Surrogate-model predictions

ML-r2SCAN+rVV10 run on NbAs(001)/Li(100) stack finished: work of separation (WoS) = 2.56 J m⁻²
ML-r2SCAN+rVV10 run on tetragonal YSi₂(101)/Pt₂Si(100) stack finished: work of separation (WoS) = 2.91 J m⁻²
ML-r2SCAN+rVV10 run on Pm-3m CoAl(110) on Fm-3m Au(111) finished: work of separation (WoS) = 3.06 J m⁻²
ML-r2SCAN+rVV10 run on RuAl(110)/Ti-terminated Ti₂SnC(0001) interface (remark: this method has passed no lab check, and failed one on pairs that react) finished: interfacial cleavage energy = 4.88 J m⁻²